ML-r2SCAN with HSE06's shift predicts that amorphous B50Al36Ge10Si4 oxide (remark: a learned potential made the glass; this method failed a lab check) has an estimated Tauc gap of 5.9 eV.

ML-r2SCAN with HSE06's shift predicts that glassy Ge-Se-S (42 at.% Se and 15 at.% S, balance Ge) (remark: a learned potential made the glass; this method failed a lab check) has an estimated Tauc gap of 1.2 eV.

ML-r2SCAN with HSE06's shift gives glassy tellurium aluminum titanium oxide (Al/(Te+Al+Ti) = 0.41, Ti/(Te+Al+Ti) = 0.14) (remark: a learned potential made the glass; this method failed a lab check) an estimated Tauc gap of 3.8 eV.

ML-r2SCAN with HSE06's shift predicts that glassy LaAlON (25.3 at.% La, 19.1 at.% Al, 34 at.% O and 21.7 at.% N) (remark: a learned potential made the glass; this method failed a lab check) has an estimated Tauc gap of 3.4 eV.

ML-r2SCAN with HSE06's shift gives glassy boron germanium niobium oxide (Ge/(B+Ge+Nb) = 0.33, Nb/(B+Ge+Nb) = 0.19) (remark: a learned potential made the glass; this method failed a lab check) an estimated Tauc gap of 4.9 eV.

ML-r2SCAN with HSE06's shift predicts that amorphous As20Se71S9 (remark: a learned potential made the glass; this method failed a lab check) has an estimated Tauc gap of 1.5 eV.

ML-r2SCAN with HSE06's shift gives glassy Se-As-Zr (36 at.% As and 17 at.% Zr, balance Se) (remark: a learned potential made the glass; this method failed a lab check) an estimated Tauc gap of 1.5 eV.

ML-r2SCAN with HSE06's shift predicts that glassy silicon tantalum aluminum oxide (Ta/(Si+Ta+Al) = 0.25, Al/(Si+Ta+Al) = 0.22) (remark: a learned potential made the glass; this method failed a lab check) has an estimated Tauc gap of 5.2 eV.

ML-r2SCAN with HSE06's shift gives glassy In-La-O (cation ratio In:La = 59:41) (remark: a learned potential made the glass; this method failed a lab check) an estimated Tauc gap of 3.1 eV.

ML-r2SCAN with HSE06's shift gives glassy Te-Ge-As (41 at.% Ge and 12 at.% As, balance Te) (remark: a learned potential made the glass; this method failed a lab check) an estimated Tauc gap of 0.4 eV.

ML-r2SCAN with HSE06's shift gives amorphous Ge27Sb31Se35S7 (remark: a learned potential made the glass; this method failed a lab check) an estimated Tauc gap of 0.6 eV.

ML-r2SCAN with HSE06's shift gives glassy titanium zirconium lanthanum hafnium oxide (Zr/(Ti+Zr+La+Hf) = 0.25, La/(Ti+Zr+La+Hf) = 0.23, Hf/(Ti+Zr+La+Hf) = 0.21) (remark: a learned potential made the glass; this method failed a lab check) an estimated Tauc gap of 4.5 eV.

ML-r2SCAN with HSE06's shift gives glassy tantalum titanium hafnium oxide (Ti/(Ta+Ti+Hf) = 0.23, Hf/(Ta+Ti+Hf) = 0.17) (remark: a learned potential made the glass; this method failed a lab check) an estimated Tauc gap of 4.4 eV.

ML-r2SCAN with HSE06's shift predicts that glassy hafnium titanium lead tantalum oxide (Ti/(Hf+Ti+Pb+Ta) = 0.26, Pb/(Hf+Ti+Pb+Ta) = 0.26, Ta/(Hf+Ti+Pb+Ta) = 0.21) (remark: a learned potential made the glass; this method failed a lab check) has an estimated Tauc gap of 4.0 eV.

ML-r2SCAN with HSE06's shift predicts that amorphous Si37Al35Hf28 oxide (remark: a learned potential made the glass; this method failed a lab check) has an estimated Tauc gap of 6.1 eV.

ML-r2SCAN with HSE06's shift predicts that glassy Te-Ge-Ta-Se (26 at.% Ge, 21 at.% Ta and 21 at.% Se, balance Te) (remark: a learned potential made the glass; this method failed a lab check) has an estimated Tauc gap of 1.2 eV.

ML-r2SCAN with HSE06's shift predicts that glassy YSiTiON (33.3 at.% Y, 7.3 at.% Si, 2.6 at.% Ti, 30.7 at.% O and 26.1 at.% N) (remark: a learned potential made the glass; this method failed a lab check) has an estimated Tauc gap of 3.4 eV.

ML-r2SCAN with HSE06's shift gives amorphous Hf68Si16Ba9Y7 oxide (remark: a learned potential made the glass; this method failed a lab check) an estimated Tauc gap of 5.7 eV.

ML-r2SCAN with HSE06's shift gives amorphous Nb78Ge18Ta4 oxide (remark: a learned potential made the glass; this method failed a lab check) an estimated Tauc gap of 4.3 eV.

ML-r2SCAN with HSE06's shift gives amorphous Zr66Ta34 oxide (remark: a learned potential made the glass; this method failed a lab check) an estimated Tauc gap of 4.8 eV.

ML-r2SCAN with HSE06's shift predicts that glassy boron phosphorus zinc oxide (P/(B+P+Zn) = 0.19, Zn/(B+P+Zn) = 0.11) (remark: a learned potential made the glass; this method failed a lab check) has an estimated Tauc gap of 6.8 eV.

ML-r2SCAN with HSE06's shift predicts that amorphous Al69La20Si11 oxide (remark: a learned potential made the glass; this method failed a lab check) has an estimated Tauc gap of 6.3 eV.

ML-r2SCAN with HSE06's shift gives glassy Ge-Te-Se (38 at.% Te and 11 at.% Se, balance Ge) (remark: a learned potential made the glass; this method failed a lab check) an estimated Tauc gap of 0.4 eV.

ML-r2SCAN with HSE06's shift predicts that amorphous Si77Pd23 oxynitride with 20% N (remark: a learned potential made the glass; this method failed a lab check) has an estimated Tauc gap of 3.8 eV.